None of the values below was calculated or measured; each is a machine-learned estimate of what the named method would yield. Some random noise has been added.

The entry for an overlayer of CuZn(110) on rock salt-type TaN(001) with 5.2e14 Ti atoms per square centimetre at the buried interface (remark: not checked against measurements) records the ML-predicted r2SCAN relaxed film-substrate work of separation as 2.6 J/m2.
Going by ML-predicted r2SCAN+rVV10, the relaxed work of adhesion for a layer of W(110) on a substrate of Pd2Si(0001) (Fe2P structure) with an amount of Al equivalent to 0.45 ML sandwiched between them (remark: this method has passed no lab check, and failed one on pairs that react) should be 4.2 J/m².
Within the ML-predicted r2SCAN+rVV10 approximation, the impurity-modified work of separation for Sr-ended SrVO3(001) (cubic perovskite structure) covered first with 4.6 atoms/nm² of N and then with W(110) (remark: this method has passed no lab check, and failed one on pairs that react) takes the value 1.0 J/m2.
Applied to Sn(100)/ruthenium diboride-type RuB2(210) with 2.6 H atoms per square nanometre between film and substrate (remark: not checked against measurements), ML-predicted r2SCAN gives the relaxed work of adhesion as 1.0 J/m².
For the work of adhesion (energy per area to part the interface into relaxed surfaces, leaving the impurity where the energy is lower) of a film of Au(001) on B-ended aluminium diboride-type NbB2(0001) with 4.0 atoms/nm² of Zr at the interface (remark: not checked against measurements), ML-predicted r2SCAN yields 2.6 J/m².
The ML-predicted r2SCAN result for the work of adhesion (energy per area to part the interface into relaxed surfaces, leaving the impurity where the energy is lower) of the K(110)/TaN-ended tungsten carbide-type TaN(10-11) junction incorporating 8.9e14 B atoms per square centimetre (remark: not checked against measurements) is about 1.3 J/m².
The ML-predicted r2SCAN result for the relaxed work of adhesion of a film of Ga(010) on MgF2(110) (rutile structure) with S at a dose of 3.4e14 cm^-2 at the interface (remark: not checked against measurements) is about 0.4 J/m².
Result for an overlayer of Cu(111) on RuO2(110) (rutile structure) with 1.3e15 O atoms per square centimetre at the buried interface (remark: this method has passed no lab check, and failed one on pairs that react), ML-predicted r2SCAN+rVV10 level, work of separation after relaxation: 2.0 J/m².
At the ML-predicted r2SCAN level, the interfacial work of separation (both surfaces relaxed, impurity retained by the one that binds it more strongly) for a film of Rh(001) on fluorite-type CaF2(111) with 4.9 atoms of O per square nanometre at the interface (remark: not checked against measurements) is 0.17 J/m2.
Note that the ML-predicted r2SCAN relaxed interfacial work of separation for the Pt3Sn(111)/quartz-type SiO2(0001) interface with an amount of Cl equivalent to 0.42 ML (remark: not checked against measurements) is about 0.2 J/m2.
Evaluating the relaxed work of separation for the Au(001)/B-ended NbB2(0001) (aluminium diboride structure) interface after the addition of H at a coverage of 0.58 ML (remark: not checked against measurements) with ML-predicted r2SCAN gives about 0.9 J/m2.
For the Ag(111)-on-SiO2(111) (α-cristobalite structure) interface carrying an amount of F equivalent to 0.87 ML (remark: not checked against measurements), ML-predicted r2SCAN gives the relaxed separation work as 0.5 J/m2.
Our ML-predicted r2SCAN+rVV10 estimate of the work of adhesion (energy per area to part the interface into relaxed surfaces, leaving the impurity where the energy is lower) for the interface between Sn(100) and fluorite-type CoSi2(110) containing an amount of C equivalent to 3/4 ML (remark: this method has passed no lab check, and failed one on pairs that react) is 1.4 J/m².
Evaluating the relaxed work of separation (cost per unit area of detaching the film, with the impurity on the more favourable face) for the Bi(0001)-on-MnP-type NiSi(111) interface carrying 8.8 atoms of Si per square nanometre (remark: this method has passed no lab check, and failed one on pairs that react) with ML-predicted r2SCAN+rVV10 gives about 1.0 J/m2.
For the interface between Al(111) and N-ended Ti3AlN(001) (antiperovskite structure) containing F at an areal density of 12.5 nm^-2 (remark: this method has passed no lab check, and failed one on pairs that react), the ML-predicted r2SCAN+rVV10 film-substrate work of separation (including relaxation, with the impurity remaining on the surface where it is more stable) is 0.9 J/m².
Q: What is the ML-predicted r2SCAN+rVV10 relaxed adhesion energy (work per area to split the interface, minimized over which surface keeps the impurity) for Cu(111) on K2NiF4-type Sr2TiO4(001) with C at a coverage of 0.70 ML where the two meet (remark: this method failed a lab check: a work of adhesion's change between two substrates)? A: 1.0 J/m2.
Using ML-predicted r2SCAN, we find that the work of adhesion (energy per area to part the interface into relaxed surfaces, leaving the impurity where the energy is lower) for a film of RuAl(110) on LaScO3(001) (orthorhombic perovskite structure) with 6.4e14 B atoms per square centimetre at the interface (remark: not checked against measurements) is 1.9 J/m².
Property: relaxed separation energy per unit area; system: Ag(111) on CuAl2-type Ni2B(112) with N at 8.5 atoms per nm² where the two meet (remark: this method has passed no lab check, and failed one on pairs that react); ML-predicted r2SCAN+rVV10 value: about 1.4 J/m2.
